Approximate values from a learned model:

Q: What does ML-r2SCAN give for trigonal BaYMg₂Pd₂Au₂ (space group P3m1)?
A: The cohesive energy with spin-orbit coupling is 3.8 eV/atom.